Rough figures, taken from calculations and perturbed at random

Calculations on the Cd-on-Ga substitution adjacent to the Ge_Ga substitutional defect in wurtzite GaN (P63mc) with approximate HSE06 yield a E_C − ε(+1/0) of 3.1 eV. Calculations on Ga on As's site next to Ga on As's site in zinc-blende GaAs with approximate HSE06 yield a 0/-1 thermodynamic level below the CBM of 0.87 eV. With approximate HSE06, we obtain for substitutional W on the In site and Sn on the In sublattice on neighbouring sites in crystalline InGaZnO4, with Ga and Zn ordered in rows (remark: Sn_In–W_In(+4) may not be converged) a transition level below conduction band (+4/+3) of 1.44 eV. With approximate HSE06, we obtain for a nearest-neighbor pair of Cl at an O site and Cl at an O site in cuprite (Cu2O) a charge transition level (0/-1) below the conduction band minimum of 0.89 eV.